amorphous Si73Al16Y11 oxynitride with 30% N by ML-r2SCAN meta-GGA (remark: a learned potential made the glass) -> predicted energy gap including band tails 3.65 eV
amorphous Ge$_{0.75}$Y$_{0.18}$Sc$_{0.07}$O$_x$N$_y$ (N/(N+O) = 0.3) by ML-r2SCAN meta-GGA (remark: a learned potential made the glass) -> predicted energy gap including band tails 2.92 eV
amorphous As$_{28}$Se$_{45}$Si$_7$Te$_{20}$ by ML-r2SCAN+D3 (remark: a learned potential made the glass) -> predicted electronic band gap ignoring tail states 1.49 eV
amorphous V31As18Se51 by ML-HSE06 hybrid DFT (remark: a learned potential made the glass) -> predicted electronic band gap ignoring tail states 2.20 eV
amorphous Al$_{0.69}$Sr$_{0.31}$O$_{1.345}$ by ML-HSE06 hybrid DFT (remark: a learned potential made the glass) -> predicted energy gap including band tails 4.91 eV
amorphous Si$_{0.65}$Ti$_{0.2}$Ta$_{0.15}$O$_{2.075}$ by ML-HSE06 hybrid DFT (remark: a learned potential made the glass) -> predicted energy gap including band tails 4.87 eV
amorphous Ta56Si44 oxynitride with 33% N by ML-r2SCAN meta-GGA (remark: a learned potential made the glass) -> predicted energy gap including band tails 2.42 eV
amorphous Si$_{0.61}$Al$_{0.22}$Ti$_{0.17}$O$_x$N$_y$ (N/(N+O) = 0.38) by ML-r2SCAN meta-GGA (remark: a learned potential made the glass) -> predicted energy gap including band tails 1.98 eV
amorphous Al$_{0.56}$Y$_{0.29}$Si$_{0.11}$La$_{0.04}$O$_{1.555}$ by ML-HSE06 hybrid DFT (remark: a learned potential made the glass) -> predicted energy gap including band tails 5.39 eV
amorphous Si68La21Al8Sc3 oxide by ML-r2SCAN meta-GGA (remark: a learned potential made the glass) -> predicted energy gap including band tails 4.47 eV
amorphous Ge$_{41}$Se$_{59}$ by ML-HSE06 hybrid DFT (remark: a learned potential made the glass) -> predicted electronic band gap ignoring tail states 2.05 eV
amorphous As$_{68}$Ga$_{11}$Sb$_{21}$ by ML-HSE06 hybrid DFT (remark: a learned potential made the glass) -> predicted electronic band gap ignoring tail states 1.57 eV
amorphous Mg56Si25Al13Ti6 oxynitride with 40% N by ML-HSE06 hybrid DFT (remark: a learned potential made the glass) -> predicted energy gap including band tails 3.57 eV
amorphous Ge$_{42}$Se$_{20}$Si$_8$Te$_{30}$ by ML-HSE06 hybrid DFT (remark: a learned potential made the glass) -> predicted electronic band gap ignoring tail states 1.50 eV
amorphous As63Ta26La11 oxide by ML-r2SCAN meta-GGA (remark: a learned potential made the glass) -> predicted energy gap including band tails 3.52 eV
amorphous As89Ta11 oxynitride with 22% N by ML-r2SCAN meta-GGA (remark: a learned potential made the glass) -> predicted energy gap including band tails 2.46 eV